# Machine-learning estimates for materials that may not exist (not first-principles results)

an ML model of a learned potential run on non-crystalline SiScOxNy (Si:Sc = 55:45, O:N = 82:18) finished: mass density (ρ) = 3.05 g/cc
an ML model of a learned potential run on non-crystalline Si0.89Al0.11O1.945 finished: mass density (ρ) = 2.21 g/cc
an ML model of a learned potential run on non-crystalline Si0.29Te0.56Se0.15 finished: mass density (ρ) = 4.12 g/cc
an ML model of a learned potential run on non-crystalline Ge0.75Al0.25O1.875 finished: mass density (ρ) = 3.16 g/cc
an ML model of a learned potential run on non-crystalline GaOxNy (O:N = 72:28) finished: mass density (ρ) = 4.41 g/cc
an ML model of a learned potential run on amorphous Sr59Sb33Ti8 oxide finished: mass density (ρ) = 4.44 g/cc
an ML model of a learned potential run on non-crystalline GeMgScOxNy (Ge:Mg:Sc = 77:17:6, O:N = 77:23) finished: mass density (ρ) = 3.75 g/cc
an ML model of a learned potential run on amorphous As13Si7Te64Se16 finished: mass density (ρ) = 5.12 g/cc
an ML model of a learned potential run on amorphous Si58Y32Au10 oxide finished: mass density (ρ) = 3.53 g/cc
an ML model of a learned potential run on amorphous Al76Ta24 oxynitride with 36% N finished: mass density (ρ) = 4.75 g/cc
an ML model of a learned potential run on non-crystalline SiAlOxNy (Si:Al = 51:49, O:N = 77:23) finished: mass density (ρ) = 2.71 g/cc
an ML model of a learned potential run on non-crystalline Ge0.41Te0.59 finished: mass density (ρ) = 5.44 g/cc
an ML model of a learned potential run on amorphous Ge22Sb7Te71 finished: mass density (ρ) = 5.50 g/cc
an ML model of a learned potential run on non-crystalline Al0.46Y0.29Si0.25O1.625 finished: mass density (ρ) = 3.49 g/cc
an ML model of a learned potential run on non-crystalline Si0.6Sc0.25Mg0.15O1.725 finished: mass density (ρ) = 2.67 g/cc
an ML model of a learned potential run on non-crystalline SiMgOxNy (Si:Mg = 94:6, O:N = 60:40) finished: mass density (ρ) = 2.64 g/cc